{"compound": "La3As2O", "space_group": "Pnma, #62", "system": "(121) face", "method": "ML-r²SCAN", "work function [eV]": 2.7}
{"compound": "PtCuAgSb2", "space_group": "R-3m", "system": "(01-12) surface", "method": "ML-r2SCAN+rVV10", "work function [eV]": 4.7}
{"compound": "Ba3O2Br", "space_group": "P21/m, #11", "system": "(001) face", "method": "ML-r²SCAN", "work function [eV]": 2.5}
{"compound": "FeIr4Al5", "space_group": "P4/mmm, #123", "system": "(100) face", "method": "ML-r²SCAN", "work function [eV]": 4.3}
{"compound": "Ca2PdPt", "space_group": "I4/mmm, #139", "system": "(100) face", "method": "ML-r²SCAN", "work function [eV]": 3.0}
{"compound": "Y3Ga8Al3", "space_group": "Immm", "system": "(101) surface", "method": "ML-r²SCAN", "work function [eV]": 4.0}
{"compound": "Sc2CuIn", "space_group": "Fm-3m, #225", "system": "(331) face", "method": "ML-r²SCAN", "work function [eV]": 3.7}
{"compound": "TiWN3", "space_group": "Cm, #8", "system": "(211) face", "method": "ML-r²SCAN", "work function [eV]": 4.7}
{"compound": "Mn2Zn4AlSn", "space_group": "P6/mmm, #191", "system": "(11-20) face", "method": "ML-r²SCAN", "work function [eV]": 4.3}
{"compound": "PtO", "space_group": "P6222", "system": "(11-20) surface", "method": "ML-r²SCAN", "work function [eV]": 6.0}
{"compound": "Ir5TlS", "space_group": "P4/mmm, #123", "system": "(112) face", "method": "ML-r²SCAN", "work function [eV]": 4.9}
{"compound": "Ba2Be2P3", "space_group": "C2/m, #12", "system": "(22-1) face", "method": "ML-r2SCAN+rVV10", "work function [eV]": 3.1}
{"compound": "Lu2Co3N", "space_group": "P63/mmc", "system": "(10-11) surface", "method": "ML-r²SCAN", "work function [eV]": 3.1}
{"compound": "GaCuSiPt", "space_group": "P1, #1", "system": "(001) face", "method": "ML-r²SCAN", "work function [eV]": 4.6}
{"compound": "Th3RuTe2", "space_group": "P4/mmm, #123", "system": "(112) face", "method": "ML-r²SCAN", "work function [eV]": 3.1}
{"compound": "Ca2Pd2Ge", "space_group": "Immm, #71", "system": "(001) face", "method": "ML-r²SCAN", "work function [eV]": 2.0}
{"compound": "BaNiSe2", "space_group": "P4/nmm, #129", "system": "(001) face", "method": "ML-PBEsol", "work function [eV]": 4.1}
{"compound": "LaAu2", "space_group": "P6/mmm, #191", "system": "(10-11) face", "method": "ML-r²SCAN", "work function [eV]": 3.2}
{"compound": "MgHfPt", "space_group": "Pnma, #62", "system": "(210) face", "method": "ML-r²SCAN", "work function [eV]": 4.0}
{"compound": "MgAg2Sn", "space_group": "Fm-3m", "system": "(100) surface", "method": "ML-r²SCAN", "work function [eV]": 4.2}
{"compound": "Zr5CuSb3", "space_group": "P63/mcm, #193", "system": "(21-30) face", "method": "ML-r²SCAN", "work function [eV]": 4.0}
{"compound": "ordered Ba0.5Sr0.5Mg", "space_group": "Fm-3m, #225", "system": "(111) face", "method": "ML-r²SCAN", "work function [eV]": 2.5}
{"compound": "Fe3AlTe2", "space_group": "P63/mmc, #194", "system": "(10-12) face", "method": "ML-rev-vdW-DF2", "work function [eV]": 4.6}
{"compound": "SrAu2", "space_group": "P6/mmm, #191", "system": "(11-20) face", "method": "ML-r2SCAN+rVV10", "work function [eV]": 3.5}